Approximate values: calculated results with some random noise added.

For a Σ3(112) grain boundary in W with F in hole 1 and Si in hole 3 and S for its tight atom, in a 3-fold cell, the segregation energy per defect expected from approximate r2SCAN (Ansatz, on a learned potential's structure, mesh ang: 24) is -0.13 eV.
With the approximate DFT-r2SCAN functional, the segregation energy (from the interior of GaAs) for indium sitting on aluminum or gallium sites where the AlAs layer meets the underlying GaAs(001) (sheet concentration of 1.56×10¹⁴ atoms/cm²) works out to -0.02 eV.
For Ag interstitial migration in garnet Y3Al5O12 (Ia-3d, q = +1), approximate DFT-r2SCAN gives the migration barrier (in all three dimensions) as 0.85 eV.
Within the approximate DFT-r2SCAN approximation, the upper bound on the migration barrier (within the (2 0 -1) plane) for Ni interstitial migration in θ-Al2O3 (C2/m, q = 0) takes the value 2.34 eV.
Using approximate DFT-r2SCAN, we find that the upper bound on the migration barrier (in all three dimensions) for H interstitial migration in 4H-SiC (P6_3mc, q = +1) is 0.4 eV.
Applied to InOCl on WSi2N4 (remark: this method failed a lab check: barrier for holes), approximate r2SCAN+rVV10 with HSE06 band edges gives the hole barrier from the lower sheet into the upper as 3.5 eV.
The table lists the approximate HSE06 with spin–orbit coupling hole barrier from the first layer into the second for the junction between InP and In0.75Al0.25As0.6875P0.3125, pseudomorphic on InP(001) as -0.3 eV.
For La2Hf2O7(110) deposited on RbNdSe2(0001) (remark: 4f levels left out), the approximate r2SCAN+rVV10 with HSE06 band edges valence offset (film less substrate) is -2.9 eV.
Note that the approximate DFT-HSE06 metastable transition level above valence band (+2/+1) for a Be-for-Ga substitution next to a N vacancy in hexagonal GaN is 1.45 eV.
The entry for N on O's site next to Sc on Hf's site in monoclinic HfO2 (P21/c) records the approximate DFT-r2SCAN lowest energy found relative to the nearest pair (charge -2, 4.6 Å apart) as -0.18 eV.
The table lists the approximate PBE0 binding energy (positive if they attract) (Ge_Al(-1) + Hf_Al(-1) → Ge_Al–Hf_Al(-2)) for a Ge-for-Al substitution next to a Hf-for-Al substitution in w-AlN as about 1.59 eV.
